Estimates for ideal, clean interfaces

At the ML-r2SCAN+rVV10 level, trigonal Ti$_{2}$O(0001) on top of cubic MgAl$_{2}$O$_{4}$(111) (remark: this method failed a lab check: work of separation) shows a work per unit area to separate the interface into two free surfaces of 3.67 J m-2. According to ML-r2SCAN+rVV10, hexagonal CrSb(10-10) on top of trigonal SrMg$_{2}$As$_{2}$(10-11) (remark: this method failed a lab check: work of separation) has a work per unit area to separate the interface into two free surfaces of 0.44 J m-2. According to ML-r2SCAN+rVV10, tetragonal BaZrN$_{2}$(001) on top of pyrite-type RuTe$_{2}$(100) has a work per unit area to separate the interface into two free surfaces of 0.73 J m-2. At the ML-r2SCAN+rVV10 level, P63/mmc Nb2AlC(0001) on C2/m Y2Si2O7(110) (remark: this method failed a lab check: work of separation) shows a work per unit area to separate the interface into two free surfaces of 1.68 J m-2.